Estimates for ideal, clean interfaces

the orthorhombic FeAl₆ (001)/Cu3Au-type PaIr₃ (110) interface was studied in ML-estimated r2SCAN+rVV10, where its interfacial work of separation equals 5.25 J/m².
Within ML-estimated r2SCAN+rVV10, the rhombohedral As (0001)/hexagonal GaN (101̄0) interface (remark: this method failed a lab check: work of separation) is found to have an interfacial work of separation of 0.75 J/m².
Pm-3m YAg(110) on Pnma YScO3(110) was studied in ML-estimated r2SCAN+rVV10 (remark: this method failed a lab check: work of separation), where its interfacial work of separation equals 1.75 J/m².
the cubic ScS (100)/monoclinic Pd₇Se₂ (101̄) interface was studied in ML-estimated r2SCAN+rVV10, where its interfacial work of separation equals 2.18 J/m².
Within ML-estimated r2SCAN+rVV10, the hexagonal Ta₂GaC (0001)/cubic GaN (111)A interface (remark: this method failed a lab check: work of separation) is found to have an interfacial work of separation of 5.2 J/m².
Within ML-estimated r2SCAN+rVV10, the B2 ErMg (100)/cubic Si (100) interface (remark: this method failed a lab check: work of separation) is found to have an interfacial work of separation of 3.86 J/m².
the rhombohedral BaTiO₃ (112̄0)/tetragonal AgLaOS (001) interface was studied in ML-estimated r2SCAN+rVV10, where its interfacial work of separation equals 0.74 J/m².
Within ML-estimated r2SCAN+rVV10, the monoclinic Hf₂Te (001)/tetragonal TiAl₃ (001) interface is found to have an interfacial work of separation of 2.05 J/m².